Neural-network predictions for possibly hypothetical materials.

According to ML-r2SCAN+rVV10, hexagonal Ta3TeI7 [P6_3mc, hexagonal] has a conduction-band effective mass of 1.41 m_e.
At the ML-DFT-r2SCAN level, Cu2C(BO3)2 [C2/m] shows a conduction-band effective mass of 1.47 m_e.
At the ML-DFT-r2SCAN level, monoclinic Bi2CrSbS6 [P2_1/c, monoclinic] shows a conduction-band effective mass of 0.93 m_e.
At the ML-r2SCAN+rVV10 level, monoclinic CdGe2Cl6 [C2/m, monoclinic] shows a conduction-band effective mass of 0.64 m_e.
According to ML-DFT-r2SCAN, hexagonal CaMg(NH3)2(BH4)3 [P6_3/m, hexagonal] has a conduction-band effective mass of 1.02 m_e.
At the ML-DFT-r2SCAN level, orthorhombic RbNiF3 [Pnma, orthorhombic] shows a conduction-band effective mass of 13.2 m_e.
At the ML-r2SCAN+rVV10 level, C11H14Ni3S2 [P-4m2] shows a conduction-band effective mass of 3.4 m_e.
At the ML-r2SCAN+rVV10 level, monoclinic In5As3S3 [Cm, monoclinic] shows a conduction-band effective mass of 0.106 m_e.